ML-r²SCAN predicts that an amorphous SiO2/HfO2 gate stack with 75% Th–25% Nb oxide dipole layer (remark: a learned potential made the glass; this method failed a lab check; the HfO2 is largely crystalline) has a threshold voltage shift of -0.289 V. ML-r²SCAN predicts that ScOF (P42/m) has a clamped-ion permittivity ε_∞ computed with the r2SCAN functional of 3.42. an ML model of a learned potential gives amorphous Si–Y–Al–O (23.3 at.% Si, 8.1 at.% Y, 3.9 at.% Al and 64.7 at.% O) a ρ of 2.94 g/cm3. ML-HSE gives Ge2O6Sn (Ibam, No. 72) an estimated band gap of 4.50 eV.